According to ML-r2SCAN+D3, amorphous As$_{34}$Ga$_{7}$Ge$_{5}$Se$_{54}$ (remark: a learned potential made the glass) has a predicted band gap (tail states excluded) of 1.63 eV.